Calculated results with some random noise added

Hf0.5Zr0.5O2 in hafnia's polar orthorhombic form, with Hf and Zr in alternate (001) planes, La on the Zr site next to a W_Hf substitution; approximate HSE06; position of the +1/0 level above the VBM: 3.03 eV
α-Al2O3, vacancy on the O sublattice in the first coordination shell of a vacancy left by a missing O atom; approximate HSE06; +2/+1 level, VBM-referenced: 3.39 eV
hafnon (HfSiO4), B_Si-Y_Hf pair; approximate HSE06; ε(-1/-2) − E_V: 1.93 eV
β-Si3N4, C on the Si site; approximate HSE06; energy of the +1/0 transition above the valence band top: -0.03 eV
monoclinic ZrO2, O atom at an interstitial site; approximate HSE06; location of ε(0/-2) above the valence band edge: 2.49 eV
rock-salt MgO, sodium replacing a magnesium atom paired with a V_Mg vacancy; approximate HSE06; -1/-2 ionization level above the VBM: 1.7 eV
wurtzite AlN, Ge on Al's site next to a vacancy of N; approximate HSE06; location of ε(+2/+1) above the valence band edge: 2.73 eV
α-quartz SiO2, As_Si substitution next to magnesium replacing a silicon atom; approximate HSE06 (remark: the host may rearrange around As_Si–Mg_Si(+2); the host may rearrange around As_Si–Mg_Si(+1)); thermodynamic charge transition level (+2/+1) from the valence band: 0.68 eV
4H-SiC, interstitial H and the C vacancy on neighbouring sites; approximate HSE06; location of ε(+1/0) above the valence band edge: 1.38 eV
zinc-blende InP, complex of substitutional C on the P sublattice and Cd substituting for In; approximate HSE06 (remark: C_P–Cd_In can rearrange into a lower defect); energy of the -1/-2 transition above the valence band top: 0.57 eV
zinc-blende GaAs in F-43m, substitutional boron on the gallium sublattice paired with the gallium vacancy; approximate HSE06 (remark: B_Ga–v_Ga can rearrange into a lower defect); thermodynamic -2/-3 level above the valence band: 0.98 eV
monoclinic HfO2, nearest-neighbor pair of a F atom at an interstitial site and Si substituting for Hf; approximate HSE06 (remark: Si_Hf–F_i(+2) can rearrange into a lower defect; the host may rearrange around Si_Hf–F_i(0); Si_Hf–F_i can rearrange into a lower defect; the host may rearrange around Si_Hf–F_i(+2)); transition level above valence band (+2/0): 0.44 eV
β-Ga2O3, Fe_Ga-Si_Ga pair; approximate HSE06; (+1/0) level measured from the valence band maximum: 3.14 eV
wurtzite GaN in P63mc, Fe occupying one Ga site directly beside Cd at a site normally held by Ga; approximate HSE06; location of ε(+1/0) above the valence band edge: 0.19 eV